Surrogate-model predictions

With estimated HSE06, we obtain for a nearest-neighbor pair of a Cu_i interstitial and an aluminum atom occupying a silicon site in 4H-SiC (space group P63mc) a complex binding energy with E_F at mid-gap of 0.85 eV.